β-Ga2O3(100)–titanium carbide interface / ML-r²SCAN with HSE06 band edges (remark: this method failed a lab check) / electron barrier: -0.01 eV
GeNb2O6 [C2/c], substitutional Mo on the Nb site (MoNb) / an ML model of the study of a defect (r²SCAN, against HSE06's band edges) (remark: further charges may be stable) / defect's formation energy in mid-gap, under the growth that favours it: -0.42 eV
body-centered cubic W, isolated Si solute atom / ML-DFT-r2SCAN / heat of solution from its element: 0.53 eV
(1 0 0) Hg4TeO3 surface [Pmn21] / ML-r²SCAN+rVV10 / surface energy: 0.32 J/m²
La2Ga4SnSb3 [P-4m2] / ML-DFT-r2SCAN / plasma frequency: 4.50 eV
RbPS2 [P-1] / ML-r²SCAN+rVV10 / bulk modulus: 16.6 GPa
KTaO3/SrSnO3 on K0.5Na0.5TaO3(001) / an ML model of a dielectric-dependent hybrid+SOC (remark: this method failed a lab check) / hole barrier from the first layer into the second: 0.43 eV
TaYO4 [P2/c] / ML-r²SCAN+rVV10 / shear modulus: 77 GPa
Bi0.5Y0.5ScO3/Na0.5K0.5NbO3 heterojunction on a (001) SrHf0.25Ti0.75O3 substrate / an ML model of a dielectric-dependent hybrid+SOC (remark: this method failed a lab check) / electron barrier from the first layer into the second: -2.00 eV
IrCoY4 [C2/c], iridium–yttrium anti-site defect pair, charge: 0 / ML-DFT-r2SCAN / energy to exchange two nearby atoms: 3.72 eV
ScSbAs2O8 [P21/m] / ML-r²SCAN+U / mean electron mass: 1.37 electron masses
(0 0 1) RaICl surface [Pnma] / ML-r²SCAN+rVV10 / ionization potential: 6.27 eV